Estimated by a model fitted to DFT

Q: What does ML-predicted r2SCAN+rVV10 give for Pnma CoB(110) on I4/mmm TiAl3(001)?
A: The work of separation per unit area is 4.4 J/m².

Task: estimate the ML-predicted r2SCAN+rVV10 result for Ir(100) (Fm-3m) with a NiSb(10-10) (P63/mmc) overlayer.
Answer: work of separation per unit area 2.9 J/m²

Q: What does ML-predicted r2SCAN+rVV10 give for the Ti(0001)/CoSi2(111) (fluorite type) interface (remark: this method has passed no lab check, and failed one on pairs that react)?
A: The interface separation energy is 4.6 J/m².

Task: estimate the ML-predicted r2SCAN+rVV10 result for P3121 GeO2(10-11) on P4/mbm RbAlF4(001).
Answer: work of separation per unit area 0.2 J/m²

Task: estimate the ML-predicted r2SCAN+rVV10 result for the Pt(111)/IrO2(100) (rutile type) interface (remark: this method has passed no lab check, and failed one on pairs that react).
Answer: interface separation energy 2.5 J/m²

Q: What does ML-predicted r2SCAN+rVV10 give for Th(100) (Fm-3m) with a Cu6Sn5(110) (C2/c) overlayer?
A: The work of separation per unit area is 2.7 J/m².

Q: What does ML-predicted r2SCAN+rVV10 give for the Ni(001)/Si-terminated La2SiO5(010) (X1 oxyorthosilicate type) interface (remark: this method failed a lab check: a work of adhesion's change between two substrates)?
A: The interface separation energy is 1.2 J/m².

Q: What does ML-predicted r2SCAN+rVV10 give for C2/m Pt3Si(11-1) on Fm-3m Co2FeAl(100)?
A: The work of separation per unit area is 3.9 J/m².